* LuMg₄MnMo₂O₁₄ (space group R3̄): ML-r2SCAN+U (remark: without LO-TO splitting) highest zone-center phonon 850 cm-1
* GaP₂Tl (space group I4̄2d), Tl-on-Ga antisite defect, defect formation energy minimized over growth conditions: ML-r2SCAN with HSE06 band edges (remark: further charges may be stable) formation energy with Fermi level in mid gap 0.32 eV